Surrogate-model predictions

crystal; functional; remark; separation work [J/m²]
Fm-3m Ir(100) on R-3m RbHoS2(0001); ML-r2SCAN+rVV10; this method failed a lab check: work of separation; 0.45